ML-hybrid DFT (HSE06) predicts that the (110) surface of ZnCrSnF6 [Cc] (from the bulk band edges) has an ionization potential of 6.14 eV.

ML-DFT (r2SCAN) predicts that CaCo3Ni3B4 [I4mm] has an estimated band gap of 0.00 eV.

ML-hybrid DFT (HSE06) predicts that a (001)-oriented RbKOHBr surface [P2_1/m] (from the bulk band edges) has an ionization potential of 5.72 eV.

ML-r2SCAN+rVV10 with HSE06 band edges gives RbTmS2 (10-14)/GeSe (001) (remark: 4f levels left out) a valence offset (film less substrate) of -1.18 eV.

ML-DFT (r2SCAN) gives a (001)-oriented scheelite WCaO4 surface (from the bulk band edges) an ionization potential of 7.94 eV.

ML-r2SCAN with HSE06's shift gives amorphous Ga4Se85As11 (remark: a learned potential made the glass; this method failed a lab check) an estimated Tauc gap of 1.41 eV.

ML-r2SCAN+rVV10 with HSE06 band edges predicts that ThN (100) on top of Rb2PtCl6 (111) (remark: this method failed a lab check) has an electron barrier of 0.53 eV.

ML-DFT (r2SCAN) gives CdNi4Gd [F-43m] a shear modulus of 64 GPa.

ML-DFT (r2SCAN) predicts that a (100)-oriented Au3PdRb4F16 surface [Cmc2_1] has a surface energy of 0.17 J/m².

ML-r2SCAN+rVV10 gives a Na (110) coating on Ga2O3 (01−12) (corundum type) (remark: this method failed a lab check) a work of separation of 1.34 J/m².

ML-DFT (r2SCAN) predicts that IrCu2O5 [P2_1/c] has a resistivity at 300 K of 75 μΩ cm.

ML-DFT (r2SCAN) predicts that Mo16CuB24 [P-3m1] has an estimated band gap of 0.00 eV.